Learned estimates of DFT results.

Na15As4 (I-43d), (321) surface by ML-RPBE => RPBE adsorption energy of OH -1.56 eV
(110) Hf$_{2}$Ir$_{5}$Pt surface (Pbam) by ML-RPBE => ΔE_O (RPBE) -0.47 eV
Fe3CoTe8 (Pmma), (011) surface by an ML model of the study of adsorption in HSE06 (starting from r²SCAN+rVV10's structures) => HSE06 ΔE$_{ads}$(H) -0.03 eV
(131) Mo$_{2}$N$_{2}$Ti surface (C2/c) by ML-r²SCAN => E$_{ads}$ of OH (r2SCAN) -1.50 eV
Ta14RhSn (Cmmm), (001) surface by ML-RPBE => ΔE_H (RPBE) -0.88 eV
(0001) AlMg$_{4}$S$_{4}$Ti$_{3}$ surface (R3m) by ML-r²SCAN => E$_{ad}$ of Cl using r²SCAN -2.21 eV
(111) B$_{2}$FeV surface (Amm2) by ML-RPBE => ΔE_S (RPBE) -1.68 eV
(211) O$_{2}$SiTi$_{4}$ surface (I4/mcm) by ML-RPBE => ΔE_H (RPBE) -0.98 eV
CuAlO$_{2}$ (copper aluminum oxide) (R$\bar{3}$m), (10$\bar{1}$1) surface by ML-RPBE => ΔE_O (RPBE) 1.92 eV
(103) CuInRu$_{2}$ surface (P4/mmm) by ML-r²SCAN => E$_{ads}$ of H$_{2}$O (r2SCAN) -0.43 eV
Pd16BBi7 (P1), (100) surface by an ML model of the study of adsorption in HSE06+D4 (starting from r²SCAN's structures) => energy of adsorption of CO from the D4-corrected HSE06 hybrid functional -1.37 eV
(100) AuGePd$_{5}$ surface (P4$_{2}$/mmc) by ML-RPBE => ΔE_H (RPBE) -0.24 eV
MgGeAs$_{2}$ (magnesium germanium arsenide) (P3m1), (0001) surface by ML-RPBE => ΔE_H (RPBE) 0.03 eV
(102) NbPd$_{14}$Zn surface (P4/mmm) by ML-RPBE => RPBE adsorption energy of CO -1.59 eV
(111) NbNi$_{4}$Rh surface (F$\bar{4}$3m) by ML-RPBE => ΔE_H (RPBE) -0.59 eV
(20$\bar{1}$) CeO$_{6}$Th$_{2}$ surface (C2/m) by an ML model of the study of adsorption in HSE06+D4 (starting from r²SCAN's structures) => H adsorption energy (HSE06+D4) -0.71 eV